Estimated by a model fitted to DFT

crystal & symmetry & case & functional & remark & result \\
\hline
zinc-blende GaAs & - & Al substituting for Ga immediately neighbouring the As vacancy & ML-HSE06 & - & binding energy (positive if they attract) (Al_Ga(0) + v_As(+1) → Al_Ga–v_As(+1)) 0.21 eV \\
h-BN & P6$_{3}$/mmc & complex formed by interstitial vanadium and interstitial Na & ML-predicted HSE06 hybrid DFT & - & binding energy of the complex ($\mathrm{Na_{i}}^{+}$ + $\mathrm{vanadium_{i}}^{-}$ ⇌ ($\mathrm{Na_{i}}$–$\mathrm{vanadium_{i}}$)$^{0}$, positive if bound) 2.36 eV \\
Hf0.5Zr0.5O2 in hafnia's polar orthorhombic form, with Hf and Zr in alternate (001) planes & - & one La atom in place of a host Zr atom next to the V_Hf defect & estimated HSE06 & - & complex binding energy for total charge -3 0.61 eV \\
zincite (ZnO) & - & first-neighbour pair formed by the Li interstitial and one H atom in an interstitial position & ML-estimated HSE06 & - & binding energy (positive if they attract) (H_i(+1) + Li_i(+1) + 2 e⁻ → H_i–Li_i(0)) -0.32 eV \\
baddeleyite (ZrO2) & - & Li_Zr-W_Zr pair & ML-estimated HSE06 & - & stabilization energy of the pair in Li_Zr(0) + W_Zr(+2) → Li_Zr–W_Zr(+2) 0.4 eV \\
bixbyite In2O3 & - & Se on O's site next to Zn on In's site & ML-predicted HSE06 & shallow levels aren't counted & E(+3/+1) − E_VBM 1.29 eV \\
monoclinic HfO2 & - & substitutional Li on the Hf site adjacent to interstitial Cu & estimated HSE06 & shallow levels aren't counted & -1/-2 thermodynamic level (from VBM) 3.4 eV \\
bulk 2H-MoS2 & - & B on Mo's site next to Sc on Mo's site & estimated HSE06 & - & binding energy of the neutral pair 0.81 eV \\
hafnon, HfSiO4 & - & Si on Hf's site next to W on Hf's site & estimated HSE06 & shallow levels aren't counted & location of ε(+1/0) above the valence band edge 3.75 eV \\
wurtzite GaN & - & nearest-neighbour configuration of the S-on-N substitution and an extra O atom between lattice sites & surrogate HSE06 & - & fixed-charge binding energy for S_N(+1) + O_i(0) → S_N–O_i(+1) -0.02 eV \\
cubic Y2O3 & - & F on the O sublattice immediately neighbouring C occupying one Y site & ML-HSE06 & - & binding energy for C_Y(-1) + F_O(+1) → C_Y–F_O(0) 1.19 eV \\
Si & Fd-3m & interstitial Cl diffusion, diamond-cubic, charge -1 & ML-r2SCAN & - & hopping barrier for long-range diffusion 1.11 eV \\
α-Al2O3 & - & one Ti atom in place of a host Al atom and an extra Co atom between lattice sites side by side & estimated HSE06 & - & binding energy with pair and constituents neutral 1.83 eV \\
α-quartz SiO2 & - & Fe interstitial directly beside C on the Si sublattice & ML-HSE06 & shallow levels aren't counted & energy of the 0/-1 transition below the conduction band bottom 1.19 eV \\
3C-SiC & - & Cl_C substitutional defect directly beside Sn at a site normally held by C & estimated HSE06 & - & reaction energy gain for Cl_C(+3) + Sn_C(0) → Cl_C–Sn_C(+3) 0.03 eV \\
C & Fd-3m & Sb in interstitial configuration with charge -1, diamond-cubic & ML-predicted r2SCAN & - & migration barrier 5.52 eV \\
SnO & - & Br_O + V_O complex [+3], tetragonal & ML-r2SCAN & - & activation energy for migration 1.88 eV \\
anatase TiO2 & - & vacancy on the Ti sublattice and one Cu atom in an interstitial position side by side & ML-estimated HSE06 & shallow levels aren't counted & ε(-2/-3) above the valence band maximum 2.73 eV \\
bulk 2H-WSe2 & - & Sn_W substitution next to a vacant tungsten site & ML-HSE06 & - & energy lowering upon pairing, Sn_W(0) + v_W(0) → Sn_W–v_W(0) 0.87 eV \\
wurtzite AlN & P63mc & Mn replacing an Al atom paired with Nb replacing an Al atom & ML-HSE06 & - & binding energy (positive if they attract) (between neutral defects) 2.55 eV \\
YF3 & Pnma & S migration by the interstitial mechanism, orthorhombic, charge -2 & ML-predicted HSE06 & - & long-range migration barrier 1.16 eV \\
GaP & - & mobile interstitial Si with charge 0, zinc-blende & ML-r2SCAN & - & diffusion barrier 0.78 eV \\
monoclinic Ga2O3 & - & Li_Ga substitution paired with lutetium replacing a gallium atom & ML-estimated HSE06 & shallow levels aren't counted & -1/-2 thermodynamic level below the CBM 2.46 eV \\
rutile SnO2 & - & N on O's site next to N on O's site & ML-estimated HSE06 & - & binding energy (positive if they attract) (N_O(0) + N_O(0) → N_O–N_O(0)) 0.32 eV \\
In0.5Ga0.5As, with In and Ga in alternate (001) planes (the real alloy is mostly random) & - & complex of substitutional beryllium on the gallium sublattice and nickel substituting for indium & ML-estimated HSE06 & shallow levels aren't counted & transition level above valence band (-1/-2) 0.42 eV \\
InGaZnO4 & P2/m & Ca on Zn's site next to N on O's site, an ordered alloy & ML-HSE06 & shallow levels aren't counted & E(+5/+4) − E_VBM 0.24 eV \\